* (001)-oriented orthorhombic MoRhSi surface (space group Pnma): ML-r2SCAN workfunction 4.37 eV
* orthorhombic KSmSiS4 (space group P2_12_12_1), potassium vacancy defect (Vac_K): ML-DD-RSH-CAM (remark: further charges may be stable; 4f levels left out) transition level ε(0/-) measured from the VBM 0.82 eV
* amorphous Si54Mg46 oxynitride with 24% N: an ML model of a learned potential dens. 2.74 g/cm³
* Ba2ZrS4 (space group P42/ncm): ML-r2SCAN+rVV10 shear modulus G 25.7 GPa
* (001)-oriented tetragonal BaSr3Ca2 surface (space group P4/mmm): an ML model of the study of adsorption in HSE06 (starting from r2SCAN's structures) HSE06 adsorption energy of NH3 -0.66 eV
* monoclinic Ca4IrRh (space group C2/c): ML-r2SCAN bare plasma frequency ωpl 2.55 eV
* Cs2TlInO4 (space group P21/m): ML-r2SCAN electron band mass 0.38 mₑ
* (105)-oriented tetragonal CaCr2Ge2 surface (space group I4/mmm): ML-r2SCAN surface energy σ 1.21 J/m2
* amorphous hafnium lithium oxynitride (Li/(Hf+Li) = 0.29, N/(N+O) = 0.16): ML-r2SCAN+rVV10 (remark: a learned potential made the glass) dens. 8.41 g/cm³
* rhombohedral Sr2Al3In9N20 (space group R-3m), indium interstitial (In_i): ML-HSE06 (remark: further charges may be stable) transition level ε(+/0) measured from the VBM 1.82 eV
* NbRh3/Ga2AsP (001) contact: ML-r2SCAN areal energy density of the interface 0.42 J/m2
* rhombohedral Sr3Mn2O8 (space group R-3m): ML-r2SCAN+U electron band mass 3.4 mₑ
* tetragonal Nb4NiSi3 (space group I4/mcm): ML-r2SCAN, quasi-harmonic to first order r²SCAN orientation-averaged coefficient of linear thermal expansion at 300 K 6.8 ×10⁻⁶ K⁻¹
* orthorhombic Y7InTe4Se7S (space group Pnma): ML-r2SCAN+D4 predicted band gap 1.08 eV
* a-Ca0.36Pb0.23Hf0.23Te0.18O1.41: ML-r2SCAN (remark: a learned potential made the glass) low-frequency dielectric constant 17.1
* HgMgTe2 (space group Cm): ML-r2SCAN+rVV10 mh* 0.57 mₑ
* tetragonal Mn(BH4)2 (manganese(II) borohydride) (space group P-4n2): ML-r2SCAN electron band mass 3.2 mₑ
* (001)-oriented orthorhombic HfTiNiH surface (space group Immm): ML-r2SCAN surface energy σ 1.92 J/m2
* Y6Si2Bi (space group Immm), (015) surface: an ML model of the study of adsorption in HSE06 (starting from r2SCAN's structures) HSE06 adsorption energy of NH3 -1.20 eV
* triclinic NaPH (space group P1): ML-HSE06 predicted band gap 2.64 eV
* cubic HfTiPt (space group P-43m): ML-r2SCAN E_f -0.80 eV atom⁻¹
* (10-10)-oriented hexagonal CeAgAu surface (space group P-6m2): ML-r2SCAN surface energy σ 1.13 J/m2
* (101)-oriented tetragonal ThRh3Pt4 surface (space group I4/mmm): ML-r2SCAN workfunction 4.58 eV
* (010)-oriented monoclinic YTa2O5N surface (space group Pc): ML-r2SCAN surface energy σ 1.48 J/m2
* orthorhombic Li2Ag2Mo3S8 (space group Fdd2): ML-r2SCAN predicted band gap 1.08 eV
* amorphous aluminum silicon strontium oxynitride (Si/(Al+Si+Sr) = 0.21, Sr/(Al+Si+Sr) = 0.14, N/(N+O) = 0.08): an ML model of a learned potential dens. 3.06 g/cm³
* hexagonal RbSnIO6 (space group P6_322): ML-GW (G₀W₀@r2SCAN) predicted band gap 5.39 eV
* W4B4Se11S (space group P-3m1): ML-r2SCANh ε∞ 9.2
* tetragonal Nb3Co2Mn2 (space group I4/mmm): ML-r2SCAN shear modulus G 81 GPa
* hexagonal MgBeZn3Te4Se (space group P6_3mc): ML-HSE06 predicted band gap 2.64 eV
* bilayer TaNi2Te3: ML-r2SCAN+rVV10 (remark: this method failed a lab check) ideal work of separation 0.354 J/m2
* amorphous SiO2/HfO2 with an oxide layer of 75% Gd and 25% Sc: ML-r2SCAN (remark: a learned potential made the glass; this method failed a lab check; the HfO2 is largely crystalline) Vth shift -0.380 V